Compound  Space group  System  Theory  Remark  Result
AgGaSSe  Cc, no. 9  interstitial H atom (H_i), Δμ at the growth limit of lowest defect ΔHf  ML-r²SCAN+rVV10 with HSE06 band edges  further charges may be stable  defect formation energy E^f for a mid-gap Fermi level 1.44 eV
Bi2S3  Pnma, no. 62  interstitial Fe atom (Fe_i)  an ML model of the study of a defect (r²SCAN+rVV10, against HSE06's band edges)  further charges may be stable  defect formation energy E_f (EF at midgap, most favorable chemical potentials) 0.10 eV
ZnS  P6422, no. 181  interstitial H atom (H_i)  an ML model of the study of a defect (r²SCAN+rVV10, against HSE06's band edges)  further charges may be stable  defect formation energy E_f (EF at midgap, most favorable chemical potentials) 1.86 eV
BaTeO4  Pbcn, no. 60  Cl substitutional on O (Cl_O), Δμ at the growth limit of lowest defect ΔHf  ML-r²SCAN with HSE06 band edges  further charges may be stable  defect formation energy E^f for a mid-gap Fermi level 1.21 eV
La2TiO5  P21/c, no. 14  interstitial H atom (H_i)  an ML model of the study of a defect (r²SCAN, against HSE06's band edges)  further charges may be stable  defect formation energy E_f (EF at midgap, most favorable chemical potentials) 0.55 eV
In2Ge2O7  Fd-3m  Cl on O's site, in the growth that favours it most  ML-r²SCAN with HSE06 band edges  further charges may be stable  defect formation energy E^f for a mid-gap Fermi level 1.69 eV
WO2  P63/mmc, no. 194  Cl substitutional on O (Cl_O)  an ML model of the study of a defect (r²SCAN+rVV10, against HSE06's band edges)  further charges may be stable  defect formation energy E_f (EF at midgap, most favorable chemical potentials) 2.61 eV
Mg2Ga6O11  Pnnm  O vacancy, in the growth that favours it most  ML-r²SCAN with HSE06 band edges  further charges may be stable  defect formation energy E^f for a mid-gap Fermi level 0.20 eV
Al5C3As  P63mc, no. 186  Si substitutional on As (Si_As), Δμ at the growth limit of lowest defect ΔHf  ML-r²SCAN with HSE06 band edges  further charges may be stable  defect formation energy E^f for a mid-gap Fermi level 0.51 eV
ZnSiN2  Pna21, no. 33  P substitutional on N (P_N)  an ML model of the study of a defect (r²SCAN, against HSE06's band edges)  further charges may be stable  defect formation energy E_f (EF at midgap, most favorable chemical potentials) 3.25 eV
BaCaO2  Pnma  N on O's site, in the growth that favours it most  ML-r²SCAN with HSE06 band edges  further charges may be stable  defect formation energy E^f for a mid-gap Fermi level 1.26 eV
WSe2  P63/mmc, no. 194  Fe substitutional on W (Fe_W), Δμ at the growth limit of lowest defect ΔHf  ML-r²SCAN+rVV10 with HSE06 band edges  further charges may be stable  defect formation energy E^f for a mid-gap Fermi level 1.82 eV